Values estimated by a neural network for materials that may not exist (not simulated directly):

With ML-r2SCAN+rVV10 with HSE06 band edges, we obtain for the CaF2(111)/KAs(010) heterointerface a valence offset (film less substrate) of -6.90 eV.

With ML-r2SCAN, we obtain for gold containing dissolved zinc at 700 kelvin a free energy of segregation to grain boundaries of -0.19 eV.